Estimated by a model fitted to DFT

surrogate r2SCAN+rVV10 gives Fm-3m Ag(110) on R-3 Ba2BiSbO6(0001) (remark: this method failed a lab check: work of separation) a work of separation of 0.73 J/m^2.
surrogate r2SCAN+rVV10 gives rock-salt InTe(100) grown on orthorhombic Rb$_{2}$P$_{3}$(111) (remark: this method failed a lab check: work of separation) a work of separation of 0.48 J/m^2.
surrogate r2SCAN+rVV10 predicts that Al(111) on TaN-ended TaN(11−21) (ε-TaN structure) (remark: this method has passed no lab check, and failed one on pairs that react) has a work of separation of 2.5 J/m^2.
surrogate r2SCAN+rVV10 gives hexagonal Nb$_{2}$GaC(0001) grown on trigonal SrSb$_{2}$O$_{6}$(11-20) (remark: this method failed a lab check: work of separation) a work of separation of 4.5 J/m^2.
surrogate r2SCAN+rVV10 predicts that rhombohedral PtTe(0001) grown on hexagonal Be(0001) has a work of separation of 0.66 J/m^2.
surrogate r2SCAN+rVV10 predicts that rhombohedral Bi(0001) grown on α-B$_{6}$O(0001) (remark: this method failed a lab check: work of separation) has a work of separation of 1.69 J/m^2.
surrogate r2SCAN+rVV10 gives orthorhombic TiSi(110) grown on cubic YN(100) (remark: this method failed a lab check: work of separation) a work of separation of 1.4 J/m^2.
surrogate r2SCAN+rVV10 gives hexagonal Ti(0001) grown on rock-salt InTe(111) a work of separation of 2.48 J/m^2.
surrogate r2SCAN+rVV10 predicts that tetragonal W$_{5}$Si$_{3}$(110) grown on orthorhombic CaSO$_{4}$(001) (remark: this method failed a lab check: work of separation) has a work of separation of 0.69 J/m^2.
surrogate r2SCAN+rVV10 gives hexagonal La(0001) grown on cubic Ar(111) (remark: this method failed a lab check: work of separation) a work of separation of 0.13 J/m^2.
surrogate r2SCAN+rVV10 predicts that P-31c Ti6O(10-10) on Fd-3m YIr2(111) has a work of separation of 5.2 J/m^2.
surrogate r2SCAN+rVV10 predicts that rhombohedral Ni$_{3}$S$_{2}$(01-12) grown on cubic SrTl(110) has a work of separation of 2.2 J/m^2.